{"compound": "Rb21Li3Se8O4", "space_group": "P1", "method": "ML-r²SCAN+rVV10", "remark": "without LO-TO splitting", "top zone-centre optical mode [cm⁻¹]": 531}
{"compound": "KBaBP2O8", "space_group": "Cc", "method": "ML-HSE", "optical permittivity ε_opt": 2.47}
{"compound": "CoIr2Ge4", "space_group": "C2/m", "system": "(31-1) surface", "method": "ML-r²SCAN", "vacuum work function [eV]": 4.63}
{"compound": "CdInSbSe", "space_group": "R3m", "method": "ML-r²SCAN and r²SCAN+rVV10", "total (electronic + ionic) dielectric constant": 13.2}
{"compound": "monolayer WSe2 supported on RhTe2", "method": "ML-r²SCAN+rVV10", "unrelaxed separation energy per unit area [J m-2]": 0.32}
{"compound": "BaSr8VFe10O30", "space_group": "C2/m", "method": "ML-r²SCAN+U", "plasma energy ħω_p [eV]": 2.37}
{"compound": "Ba2SrO3", "space_group": "P-3m1", "system": "H interstitial defect", "method": "an ML model of the study of a defect (r²SCAN, against HSE06's band edges, with one trapped carrier's self-interaction removed)", "remark": "further charges may be stable", "ΔH_f of the defect at E_F = E_VBM + E_g/2 in its most favorable growth limit [eV]": 0.33}
{"compound": "Pd (111) bonded to TiAl-terminated Ti3AlN (001) (antiperovskite structure)", "method": "ML-r²SCAN+rVV10", "remark": "this method failed a lab check", "work of separation (WoS) [J m-2]": 4.77}